A fitted model's guesses for possibly hypothetical materials (not simulated directly).

compound & theory & r2SCAN-calculated adsorption energy E$_{ads}$ for OH [eV] \\
\hline
CaBe2Ge2-type CeIr$_{2}$Si$_{2}$(001) surface & ML-r2SCAN & -1.91 \\